amorphous Si50Ni50 oxynitride with 26% N
functional: ML-r²SCAN+rVV10
remark: a learned potential made the glass
volumetric mass density: 3.59 g/cm3

fcc Au(110)/rhombohedral KHoS<sub>2</sub>(10-14) Schottky contact
functional: ML-r²SCAN+rVV10 with HSE06 band edges
remark: this method failed a lab check; 4f levels left out
electron barrier height: 1.10 eV

monoclinic Ba<sub>3</sub>RaSb<sub>16</sub>O<sub>28</sub> (space group C2/c)
functional: ML-r2SCAN
ε<sub>∞</sub>: 4.33

tetragonal beryllium tin arsenide BeSnAs<sub>2</sub> (space group I-42d), Be_Sn + Sn_Be antisite pair, charge: 0
functional: ML-r2SCAN
E<sub>f</sub> (close antisite pair): 1.00 eV

DyPt2Si2 (space group P4/nmm), (112) surface
functional: ML-r2SCAN
work function φ: 4.28 eV

cubic VN(100)/chalcopyrite CuBS<sub>2</sub>(103) Schottky contact
functional: ML-r²SCAN+rVV10 with HSE06 band edges
remark: this method failed a lab check
electron barrier height: 1.27 eV

Ag2BiScS4 (space group P2/m)
functional: ML-r2SCAN
ε<sub>∞</sub>: 11.2

orthorhombic RbSr<sub>2</sub>SbO<sub>5</sub> (space group Immm)
functional: ML-HSE06
static dielectric constant ε<sub>0</sub>: 13.7

monoclinic Y<sub>3</sub>CB (space group C2/c)
functional: ML-r2SCAN
heat of formation: -0.33 eV atom⁻¹

triclinic Mn<sub>6</sub>Co<sub>6</sub>H<sub>9</sub>O<sub>3</sub>F<sub>16</sub> (space group P-1)
functional: ML-HSE06
ε<sub>∞</sub>: 2.62

Ga<sub>2</sub>AsSb(110) with a HfGe overlayer
functional: ML-r²SCAN with HSE06 band edges
remark: this method failed a lab check
electron barrier height: 0.03 eV

amorphous Ba0.6Si0.4O1.4 on Ge
functional: ML-r²SCAN with hybrid band edges
remark: a learned potential made the glass; this method failed a lab check
conduction-band offset ΔE<sub>c</sub> (Ba<sub>0.6</sub>Si<sub>0.4</sub>O<sub>1.4</sub> relative to Ge): 2.89 eV

orthorhombic ThZr<sub>2</sub>Mg<sub>3</sub>RhIr<sub>2</sub> (space group Amm2)
functional: ML-r2SCAN
plasma energy ħω_p: 2.91 eV

triclinic Hf<sub>4</sub>PdSeN<sub>4</sub>O<sub>6</sub> (space group P1)
functional: ML-r2SCAN
modulus of rigidity (G): 61 GPa

orthorhombic yttrium silver selenide Y<sub>2</sub>AgSe (space group Cmcm)
functional: ML-HSE06
predicted E<sub>gap</sub>: 0.00 eV

rhombohedral YAgTe<sub>2</sub>F<sub>10</sub>(10-11) slab (space group R-3m), from the bulk band edges
functional: ML-HSE06
ionization potential (IP): 7.68 eV